ML estimates for real and hypothetical materials (not first-principles results).

Crystal, Functional, Remark, Result
"interface of PbSnO₃ with KTaO₃, strained to LaAlO₃ (001)", an ML model of a dielectric-dependent hybrid+SOC, this method failed a lab check, electron barrier from the first layer into the second -0.2 eV
"interface of AlAs₀.₈₇₅P₀.₁₂₅ with Ge, strained to Ge (001)", ML-HSE06+SOC, this method failed a lab check, hole barrier from the first layer into the second -1.3 eV